Estimated by a model fitted to DFT

- LiTaO3 (space group R3c), Nb migration by the interstitial mechanism, rhombohedral, charge +5: ML-predicted r2SCAN meta-GGA migration barrier 2.41 eV
- tetragonal ZrO2 (space group P42/nmc), diffusion of interstitial chromium, neutral charge state: surrogate r2SCAN meta-GGA migration barrier 1.83 eV